Estimates from a network trained on simulations

When migration of the Ca vacancy in SrCaPt10 (Pmmm, No. 47) (path: the easiest) is calculated with ML-r²SCAN on a learned potential's paths, the migration barrier is 2.33 eV.